Approximate values from a learned model for real and hypothetical materials (not simulated directly).

crystal  space group  system  method  remark  result
AcGaO3  Pnma, #62  (103) slab, from the bulk band edges  ML-r²SCAN  -  IP 6.52 eV
junction between β-AlGaO3 and β-Al0.25In0.25Ga1.5O3, (010) orientation, at the in-plane lattice constant of β-AlIn0.25Ga0.75O3  -  -  an ML model of a dielectric-dependent hybrid with spin–orbit coupling  this method failed a lab check  conduction band offset of the second layer with respect to the first layer -1.14 eV